Calculated results with some random noise added

θ-Al2O3, V_Al-V_O pair
functional: approximate HSE06
binding energy of the complex formed via v_Al(-2) + v_O(+2) → v_Al–v_O(0): 3.72 eV